Properties predicted by machine learning for materials that may not exist.

We ran ML-r²SCAN on YRhPtIn in F-43m and found that its bare plasma frequency ω_pl is 5.65 eV.